# A fitted model's guesses

ML-r²SCAN+U+rVV10 run on CuV2F12 (P-1) finished: estimated minimum direct energy gap = 1.78 eV
ML-r2SCAN run on TiPt(CSb)6 (Fm-3m) finished: cV(298 K) = 0.260 kJ/(kg K)
ML-r2SCAN run on TiTaNi2 (P4/mmm) finished: imaginary part of the dielectric function at 633 nm = 14.4
ML-r²SCAN+rVV10 run on YSiP (P2_1/m) finished: largest principal plasma frequency = 3.38 eV